Surrogate-model predictions

{"compound": "ZrSiO4", "space_group": "I41/amd", "system": "P_Si-Re_Si pair", "method": "estimated HSE06", "fixed-charge binding energy for P_Si(+1) + Re_Si(+2) → P_Si–Re_Si(+3) [eV]": -0.49}
{"compound": "beta-Si3N4", "system": "Fe interstitial beside a vacant Si site", "method": "estimated HSE06", "binding energy with pair and constituents neutral [eV]": 6.61}
{"compound": "wurtzite ZnO", "space_group": "P63mc", "system": "Zn interstitial and a single Sn atom replacing Zn side by side", "method": "ML-estimated HSE06", "binding energy of the +4 complex [eV]": -1.9}
{"compound": "zinc-blende GaAs", "system": "nearest-neighbor pair of Nb in place of one Ga atom and Cu in place of one Ga atom", "method": "ML-HSE06", "remark": "shallow levels aren't counted", "thermodynamic charge transition level (+1/0) from the valence band [eV]": 0.11}
{"compound": "bixbyite In2O3", "system": "complex of an extra N atom between lattice sites and substitutional As on the O site at nearest-neighbour separation", "method": "ML-HSE06", "binding energy of the neutral pair [eV]": 1.02}
{"compound": "α-quartz SiO2", "system": "Mg in place of one Si atom next to Nb substituting for Si", "method": "estimated HSE06", "reaction energy gain for Mg_Si(-2) + Nb_Si(+1) → Mg_Si–Nb_Si(-1) [eV]": 2.48}
{"compound": "cassiterite (SnO2)", "system": "Sb on Sn's site next to Si on Sn's site", "method": "ML-estimated HSE06", "binding energy (attraction positive) for Sb_Sn(+1) + Si_Sn(+1) → Sb_Sn–Si_Sn(+2) [eV]": -0.21}
{"compound": "quartz-type GeO2", "system": "La on Ge's site next to interstitial H", "method": "ML-predicted HSE06", "complex binding energy for total charge 0 [eV]": 1.64}
{"compound": "m-ZrO2", "system": "S on O's site next to Y on Zr's site", "method": "ML-estimated HSE06", "remark": "shallow levels aren't counted", "CBM-referenced depth of ε(+3/+1) [eV]": 3.59}
{"compound": "ZnSe", "system": "Sn_Zn with a neighbouring V_Zn [0], zinc-blende", "method": "estimated r2SCAN", "long-range migration barrier [eV]": 1.66}
{"compound": "4H-SiC", "system": "Ti on the Si sublattice in the first coordination shell of Li occupying one C site", "method": "ML-estimated HSE06", "binding energy when E_F lies at the valence band's top [eV]": 0.96}
{"compound": "diamond-cubic Ge", "space_group": "Fd-3m", "system": "Re atom occupying a Ge site paired with a F_i interstitial", "method": "surrogate HSE06", "complex binding energy with E_F at mid-gap [eV]": 0.75}
{"compound": "zinc-blende ZnS", "system": "vacancy-assisted N on S sites (with V_S) in charge state -1", "method": "estimated HSE06", "migration barrier [eV]": 2.83}
{"compound": "bixbyite Y2O3", "system": "nearest-neighbour configuration of one Ge atom in place of a host Y atom and one Mg atom in place of a host Y atom", "method": "ML-predicted HSE06", "remark": "shallow levels aren't counted", "transition level below conduction band (-2/-3) [eV]": 0.28}
{"compound": "monoclinic HfO2", "system": "Mo_Hf substitutional defect with Br occupying one O site as its nearest neighbour", "method": "ML-estimated HSE06", "remark": "shallow levels aren't counted", "0/-1 thermodynamic level (from VBM) [eV]": 5.05}
{"compound": "hafnon (HfSiO4)", "system": "Be on Hf's site next to Cl on O's site", "method": "surrogate HSE06", "binding energy associated with Be_Hf(+1) + Cl_O(+1) → Be_Hf–Cl_O(+2) [eV]": 1.79}